Estimates, from a fitted model

We take the ML-estimated hardness of Zr1.12Ir0.98Sb0.54As0.36 to be 17.6 GPa.